Estimates, from a fitted model

For each compound: ML-estimated band gap [eV]; ML-estimated dielectric constant ε_∞; ML-estimated volume per atom [Å³]
Y3WCl3O6 = 3.7, 4.20, 14.49
TeBeSe = 1.5, 10.3, 21.4
Ge6InTe10 (space group P3221) = 0.8, 15.3, 31.1
LaNbSO6 = 4.1, 3.88, 13.80
Ag2Cd0.3Mg0.7GeS4 = 2.5, 5.4, 22.3
AlTlFe2Cu2S6 = 1.1, 8.0, 20.4
Ba3LuFe6Bi3Se15 = 0.48, 10.4, 25.1
ZrSeS0.99O0.01 = 1.4, 8.9, 23.8
LiLaGeO4 = 5.7, 3.64, 12.61
Cs2SeI6 = 1.3, 6.3, 42.6
NaNb3Mo2O12 = 1.7, 5.7, 12.10
Ba12Sr4Nd2Ti3O25 = 3.8, 4.02, 17.41
Ga0.83Sb1.17Se0.3 = 0.60, 13.6, 28.2
Cd3RhBr3 = 1.9, 5.7, 26.7
Sr4GdHo3O10 (space group Cm, #8) = 5.3, 3.74, 15.76
InCd4S8 = 2.1, 6.4, 22.3
Rb2SnBr5.68Cl0.32 (space group Fm-3m, #225) = 2.8, 3.19, 33.8
In3AgGeS7 = 2.3, 6.0, 23.0
Sr3AsN = 1.2, 7.5, 26.0
Mg2GdInTe5 = 1.3, 8.3, 30.9
CsTe2Bi = 0.54, 11.7, 40.3
Rb2HgGeSe4 = 2.2, 5.2, 30.0
CdCl3 = 4.8, 3.34, 25.6
Bi2MoO5 = 1.4, 6.3, 14.54